Machine-learning estimates, not calculations

Crystal & Method & Remark & Work of separation per unit area [J/m²] \\
\hline
LaCu$_{2}$ (10-11) (P6/mmm)/BeTe (111)B (F-43m) interface & ML-r²SCAN+rVV10 & this method failed a lab check: work of separation & 1.45 \\
CsAgO (110) (I4/m)/WSe$_{2}$ (0001) (P6$_{3}$/mmc) interface & ML-r²SCAN+rVV10 & - & 0.34 \\
Mg (0001) (P6$_{3}$/mmc)/Na$_{2}$Se (110) (Fm-3m) interface & ML-r²SCAN+rVV10 & this method failed a lab check: work of separation & 0.47 \\
NbO (100) (Pm-3m)/Co (111) (Fm-3m) interface & ML-r²SCAN+rVV10 & - & 4.44 \\
Pt$_{3}$Si (11-1) (C2/m)/PtSe$_{2}$ (0001) (P-3m1) interface & ML-r²SCAN+rVV10 & - & 1.27 \\
Ti$_{3}$Ge (101) (I-4)/HfZrO$_{4}$ (10-2) (P2$_{1}$) [ferroelectric hafnia (210)] interface & ML-r²SCAN+rVV10 & this method failed a lab check: work of separation & 2.46 \\
Cu$_{15}$Si$_{4}$ (110) (I-43d)/PrHg (110) (Pm-3m) interface & ML-r²SCAN+rVV10 & - & 2.44 \\
MgCl$_{2}$ (0001) (P-3m1)/RbLuSe$_{2}$ (0001) (R-3m) interface & ML-r²SCAN+rVV10 & - & 0.18 \\